La4IrZn3 in P4/mmm; ML-r²SCAN; ΔE_f: -0.4 eV/atom
HfZr2Pd9 in P4/mmm; ML-r²SCAN; ΔE_f: -0.8 eV/atom
Ti4PdC2Bi in P-6m2, No. 187; ML-r²SCAN; ΔE_f: -0.7 eV/atom
ordered Sr0.875Ca0.125GaCuPd2 in Fmm2, No. 42; ML-r²SCAN; ΔE_f: -0.6 eV/atom
ordered CaAl0.25Ga1.75Hg2P4 in P-1, No. 2; ML-r²SCAN; ΔE_f: -0.4 eV/atom
CuNi2WO6 in P1, No. 1; ML-r2SCAN+U; ΔE_f: -1.5 eV/atom
MoIrAl3 in Cmcm, No. 63; ML-r²SCAN; ΔE_f: -0.6 eV/atom
Gd7Be16InO32 in P2, No. 3; ML-HSE06; ΔE_f: -2.9 eV/atom